{"compound": "AgCaSrF5", "space_group": "Pna2_1, #33", "method": "ML-r2SCAN", "strongest infrared line [cm-1]": 265}
{"compound": "BiTbO3", "space_group": "P6_3cm, #185", "method": "ML-r2SCAN", "strongest infrared line [cm-1]": 258}